Estimates, from a fitted model

Columns: ML-estimated enthalpy of formation from the elements [eV/at.]; ML-estimated Debye temperature [K]; ML-estimated mean atomic volume [Å³]
PPt$_3$ = -0.37 204 14.71
LuAsSe$_4$ = -0.84 191 25.7
Fd-3m Eu2Ge2O7 = -2.74 511 11.44
GdEuS3 = -2.25 264 22.8
Na$_{19}$Ti$_2$PAs$_8$ = -0.62 273 25.0
Ca$_3$Zn$_{22}$ (I4$_1$/amd, #141) = -0.22 359 16.67
Re$_{0.87}$Os$_{0.13}$ = -0.09 416 14.56
Na3InOs2S7 = -0.76 212 21.2
Na$_2$AlF$_5$ = -3.53 440 12.17
Ni$_2$As = -0.29 298 12.21
CeMg$_2$ = -0.12 244 28.0
CrIn$_4$S$_9$ = -0.69 246 22.5
Y$_{2.9}$Sn$_{0.1}$Fe$_5$O$_{12}$ = -2.56 555 11.84
CaCeZn$_2$Se$_5$ = -1.51 236 24.7
Sm2ZnO3.8S0.2 = -3.19 370 15.24
Ga$_2$(SeO$_4$)$_3$ = -1.18 368 13.25
GdBi3 = -0.55 131 29.5
MgN = -0.69 710 11.30
VGe$_2$ = -0.17 492 14.89
Sc$_2$MnB$_2$MoO$_{10}$ = -2.85 530 10.88
SnHg = -0.03 101 25.2
TlI$_3$ = -0.34 92.1 41.3
Si$_5$Pd$_6$ (P2$_1$/m, #11) = -0.58 326 14.46
Zn$_3$Pt = -0.41 267 14.51